Surrogate-model predictions

Crystal & Theory & Work of separation [J/m²] \\
\hline
Hf$_{2}$Te (001) deposited on LuRh$_{2}$ (110) & ML-r2SCAN+rVV10 & 2.38 \\